# Properties predicted by machine learning for known or invented materials (not calculations)

At the ML-r²SCAN level, orthorhombic Ca2SrGe4 (Immm) shows a bulk/shear modulus ratio of 1.47.
According to ML-r²SCAN, tetragonal MoGaRhNi2 (P4/mmm) has a density of states at the Fermi level of 0.530 per eV per atom.